Task: estimate the ML-r2SCAN+rVV10 result for the (100) surface of CuHfSnO5 (P21/c).
Answer: surface energy γ 1.22 J/m2

Q: What does ML-r2SCAN+rVV10 give for the (001) monoclinic Co2VSe8S surface (#11)?
A: The surface energy γ is 0.27 J/m2.

Task: estimate the ML-r2SCAN result for the (11-20) trigonal FeNi3Ga2 surface (#164).
Answer: surface energy γ 1.57 J/m2

Task: estimate the ML-r2SCAN result for the (001) triclinic ThHf2O6 surface (#2).
Answer: surface energy γ 1.07 J/m2

Task: estimate the ML-r2SCAN result for the (10-10) trigonal Sc6Tc3CO6 surface (#164).
Answer: surface energy γ 1.52 J/m2

Q: What does ML-r2SCAN give for the (0001) trigonal Sr2Al3Sn surface (#156)?
A: The surface energy γ is 0.74 J/m2.

Q: What does ML-r2SCAN give for the (011) orthorhombic Mg2Ta2O7 surface (#47)?
A: The surface energy γ is 0.81 J/m2.

Q: What does ML-r2SCAN give for the (101) surface of GdDy3Ni4 (Pm)?
A: The surface energy γ is 1.23 J/m2.